Machine-learning estimates, not calculations

Within ML-estimated HSE, Au on Si's site next to In on Si's site in 4H-SiC [P63mc] is found to have a binding energy E_b for Au_Si²⁻ + In_Si¹⁻ ⇌ (Au_Si-In_Si)³⁻ (positive = bound) of -0.61 eV. Within ML-HSE, the Ge_Ga–Cl_i pair in wurtzite gallium(III) nitride is found to have a binding energy E_b for Ge_Ga¹⁺ + Cl_i¹⁺ ⇌ (Ge_Ga-Cl_i)²⁺ (positive = bound) of -0.51 eV. Within estimated HSE, the N_S–Y_Mo pair in molybdenite (molybdenum disulphide) [P6_3/mmc] is found to have a binding energy E_b for neutral defects (positive = bound) of 0.78 eV. The V_O–Ni_i pair in alpha-aluminum oxide was studied in estimated HSE, where its binding energy E_b for V_O²⁺ + Ni_i²⁺ ⇌ (V_O-Ni_i)⁴⁺ (positive = bound) equals -1.25 eV. Within ML-HSE, the Mg_Hf–Cr_i pair in o-hafnia [Pca2_1] is found to have a binding energy E_b for Mg_Hf²⁻ + Cr_i⁰ ⇌ (Mg_Hf-Cr_i)²⁻ (positive = bound) of 0.48 eV. The Cl_O–Hf_In pair in bixbyite indium(III) oxide [Ia-3] was studied in ML-HSE, where its binding energy E_b for n-type limit, E_F = E_c (positive = bound) equals -0.63 eV. The B_Ga–N_i pair in zinc-blende gallium(III) arsenide was studied in surrogate HSE, where its binding energy E_b for neutral defects (positive = bound) equals 0.66 eV. The Hf_B–C_i pair in cubic boron arsenide was studied in ML-predicted HSE, where its binding energy E_b for Hf_B¹⁺ + C_i⁰ + e⁻ ⇌ (Hf_B-C_i)⁰ (positive = bound) equals 0.5 eV. The Na_Zn–V_Zn pair in sphalerite zinc(II) selenide was studied in ML-predicted HSE, where its binding energy E_b for neutral defects (positive = bound) equals 0.87 eV. Within surrogate HSE, the In_Si–N_i pair in diamond cubic silicon [Fd-3m] is found to have a binding energy E_b for n-type limit, E_F = E_c (positive = bound) of 0.19 eV. The Cl_Se–Li_W pair in 2H-tungsten diselenide was studied in estimated HSE, where its binding energy E_b for Cl_Se⁰ + Li_W³⁻ ⇌ (Cl_Se-Li_W)³⁻ (positive = bound) equals 2.05 eV. Within ML-estimated HSE, the In_Ge–Pd_Ge pair in germanium-I is found to have a binding energy E_b for In_Ge¹⁻ + Pd_Ge⁰ ⇌ (In_Ge-Pd_Ge)¹⁻ (positive = bound) of 0.44 eV.